Estimated by a model fitted to DFT

Formula & Method & Work of separation [J/m²] \\
\hline
tetragonal BaWO$_4$(001)/tetragonal Cu$_2$HgGeS$_4$(001) stack & ML-estimated r²SCAN+rVV10 & 0.57 \\
rhombohedral RbHoSe$_2$(10-14)/trigonal MgBr$_2$(0001) stack & ML-estimated r²SCAN+rVV10 & 0.2 \\